# Approximate values from a learned model

amorphous Si65B29Y6 oxynitride with 19% N
functional: ML-r2SCAN meta-GGA
remark: a learned potential made the glass
static k value: 5.03

amorphous Zr0.69La0.31O1.845
functional: ML-r2SCAN meta-GGA
remark: a learned potential made the glass
static k value: 24.4

amorphous Pb0.62Ba0.35Bi0.03O1.015
functional: ML-r2SCAN meta-GGA
remark: a learned potential made the glass
static k value: 15.7

amorphous Hf66Ta21Ca13 oxide
functional: ML-r2SCAN meta-GGA
remark: a learned potential made the glass
static k value: 18.4

amorphous Hf73Y24Sr3 oxide
functional: ML-r2SCAN meta-GGA
remark: a learned potential made the glass
static k value: 18.9

amorphous Hf45Y34Zr14Lu7 oxide
functional: ML-r2SCAN meta-GGA
remark: a learned potential made the glass
static k value: 19.7

amorphous Si70Zr16La14 oxynitride with 55% N
functional: ML-r2SCAN meta-GGA
remark: a learned potential made the glass
static k value: 12.7

amorphous Hf0.82Si0.1Ge0.08O2
functional: ML-r2SCAN meta-GGA
remark: a learned potential made the glass
static k value: 16.1

amorphous Pt73Hf15Si12 oxide
functional: ML-r2SCAN meta-GGA
remark: a learned potential made the glass
static k value: 12.3

amorphous In0.61Hf0.3W0.09O1.785
functional: ML-r2SCAN meta-GGA
remark: a learned potential made the glass
static k value: 17.7

amorphous SiAlOxNy (Si:Al = 70:30, O:N = 89:11)
functional: ML-r2SCAN meta-GGA
remark: a learned potential made the glass
static k value: 5.27

amorphous Sn0.67Si0.2W0.08Ga0.05O2.055
functional: ML-r2SCAN meta-GGA
remark: a learned potential made the glass
static k value: 11.9

amorphous SiSrBOxNy (Si:Sr:B = 53:30:17, O:N = 46:54)
functional: ML-r2SCAN meta-GGA
remark: a learned potential made the glass
static k value: 9.2

amorphous As0.04Sb0.28C0.19Te0.49
functional: ML-r2SCAN meta-GGA
remark: a learned potential made the glass
static k value: 33.5

amorphous B77Si23 oxide
functional: ML-r2SCAN meta-GGA
remark: a learned potential made the glass
static k value: 3.64

amorphous Si84Bi9B7 oxide
functional: ML-r2SCAN meta-GGA
remark: a learned potential made the glass
static k value: 4.57

amorphous Si-B-H (41 at.% B and 9 at.% H, balance Si, ρ = 2.552 g/cm³)
functional: ML-r2SCAN meta-GGA
remark: a learned potential made the glass
static k value: 20.8

amorphous SiAlOxNy (Si:Al = 96:4, O:N = 66:34)
functional: ML-r2SCAN meta-GGA
remark: a learned potential made the glass
static k value: 5.44

amorphous As0.47Sb0.14P0.06Te0.33
functional: ML-r2SCAN meta-GGA
remark: a learned potential made the glass
static k value: 29.3

amorphous Zn0.41Sn0.38In0.21O1.49
functional: ML-r2SCAN meta-GGA
remark: a learned potential made the glass
static k value: 15.0

amorphous Ga0.21As0.19Se0.6
functional: ML-r2SCAN meta-GGA
remark: a learned potential made the glass
static k value: 12.2

amorphous Ga0.44P0.38Zn0.18O1.79
functional: ML-r2SCAN meta-GGA
remark: a learned potential made the glass
static k value: 7.6

amorphous As0.21Te0.21Se0.58
functional: ML-r2SCAN meta-GGA
remark: a learned potential made the glass
static k value: 15.6

amorphous W0.67Ta0.33O2.835
functional: ML-r2SCAN meta-GGA
remark: a learned potential made the glass
static k value: 13.7